Estimates, from a fitted model

For each compound: ML-estimated volume per atom [Å^3]; ML-estimated total thermal conductivity [W/(m K)]; ML-estimated Debye temperature [K]; ML-estimated bulk modulus [GPa]
As$_2$H$_{10}$S$_4$N$_2$O = 13.2, 1.32, 240, 12
Sr$_4$Al$_2$AgB$_8$Br$_3$O$_{18}$ (space group P4$_2$nm) = 13.2, 1.83, 410, 76
RbBiHN3O10 (space group P-1) = 13.6, 0.84, 230, 22
P$_3$CI$_{13}$N$_2$ = 38, 0.83, 100, 10
ordered Ga$_{1.5}$In$_{0.5}$Te$_3$ (space group Pnnm) = 32, 0.99, 180, 28
K$_2$As$_2$H$_4$O$_7$ = 13.5, 1.45, 290, 24
YbP$_6$N$_{12}$ = 11.3, 12.8, 650, 130
NaSeF$_5$ (space group Pnma) = 15.0, 0.99, 240, 17
Ba$_3$Ge$_4$Sb$_6$O$_{23}$ = 14.9, 3.05, 350, 69
CeY3Zn36Te3Pd = 17.3, 19.7, 300, 80
SmInNi = 21, 11.0, 240, 80
Ca2BeTi2O7 (space group P-421m) = 11.2, 2.31, 580, 140
Rb2LaP2ClO7 = 17.7, 1.34, 320, 44
Si$_6$F$_{11}$ = 17.1, 3.81, 250, 12
FeAsH$_2$O$_5$ = 10.3, 3.98, 440, 61
ordered NiSn$_{0.5}$Si$_{0.5}$Cl$_2$ = 21, 1.57, 230, 34
TmSi₂Rh = 16.6, 16.1, 350, 150
NaFe2O5 = 11.6, 4.76, 410, 69
Ba$_4$AlBiO$_8$ = 16.4, 1.17, 310, 100
CsK$_2$ScAs$_2$O$_8$ = 16.1, 1.74, 360, 52
Li$_2$Fe$_3$Bi$_4$O$_{12}$ = 13.0, 2.33, 310, 80
As$_4$RuO$_4$Cl = 18.8, 2.58, 240, 27
AgH$_8$C$_4$SeNO$_2$ = 10.4, 0.90, 240, 15
KMo$_6$I$_{13}$ = 35, 0.77, 110, 15
Pb$_2$CaPd$_3$N$_6$ = 14.2, 5.9, 280, 100
Ce$_{12}$C$_6$I$_{17}$ = 33, 1.12, 140, 24
Al2(ZrN2)3 = 11.5, 8.1, 650, 200
Sc$_{0.41}$Yb$_{1.59}$Si$_2$O$_7$ = 12.3, 3.89, 520, 150
MoSeF3 (space group C2/c) = 16.7, 1.73, 210, 21
CeMoPO$_6$ (space group Pnma) = 13.3, 3.68, 420, 100
Eu$_2$Ge$_2$S$_5$ = 24, 1.51, 250, 42
Er$_3$Zn$_{22}$ = 16.2, 31.9, 360, 90